## cubic B6Cd4O13 (No. 217)
ML-HSE results
high-frequency relative permittivity: 3.21